Estimated by a model fitted to DFT

compound  symmetry  system  method  remark  result
m-zirconia  -  (La_{Zr} + W_{Zr}) complex  surrogate DFT-HSE06  -  binding energy (positive if they attract) (La_Zr(-1) + W_Zr(0) → La_Zr–W_Zr(-1)) 0.18 eV
4H-SiC  P63mc  Mg on Si's site next to Pd on Si's site  surrogate DFT-HSE06  -  binding energy (positive if they attract) (Fermi level at the conduction band's bottom) -1.47 eV
zinc-blende indium phosphide  F-43m, cubic  Zr_{i} diffusion, charge state +2  ML-estimated DFT-r2SCAN  -  migration barrier 1.44 eV
diamond cubic silicon  Fd-3m, cubic  (Pd_{Si} + K_{i}) complex  ML-estimated DFT-HSE06  -  binding energy (positive if they attract) (Pd_Si(0) + K_i(+1) → Pd_Si–K_i(+1)) 0.29 eV
theta-alumina  -  (Mn_{Al} + Fe_{i}) complex  ML-estimated DFT-HSE06  -  binding energy (positive if they attract) (Mn_Al(0) + Fe_i(+2) → Mn_Al–Fe_i(+2)) 0.62 eV
HfO2  Pca21  Cd on Hf's site next to interstitial O  ML-DFT-HSE06  shallow levels aren't counted  transition level above valence band (-2/-4) 2.64 eV
2H-MoS2  P63/mmc  Sn on Mo's site next to interstitial Ni  estimated DFT-HSE06  shallow levels aren't counted  transition level above valence band (0/-1) 0.32 eV
wurtzite GaN  P63mc  Ta on Ga's site next to W on Ga's site  ML-DFT-HSE06  shallow levels aren't counted  transition level above valence band (+5/+4) 0.47 eV